Calculated results with some random noise added

approximate HSE gives C on O's site next to a vacancy of O in HfO2 (Pca21) (remark: the host may rearrange around C_O–v_O(+6); C_O–v_O(+6) may not be converged) a (6+/3+) level's depth below the conduction band minimum of 3.64 eV.
approximate HSE gives a magnesium–vacancy defect pair (Mg_Ga–Vac_Ga) in β-gallium sesquioxide (remark: Mg_Ga–v_Ga(+1) can rearrange into a lower defect; the host may rearrange around Mg_Ga–v_Ga(+1); Mg_Ga–v_Ga(-1) has rearranged away from the named sites; Mg_Ga–v_Ga can rearrange into a lower defect) a (+/−) level's depth below the conduction band minimum of 2.77 eV.